Os(0001)/Sr2TiO4(001) (K2NiF4 structure) stack by ML-r²SCAN+rVV10 with HSE06 band edges => electron barrier 1.01 eV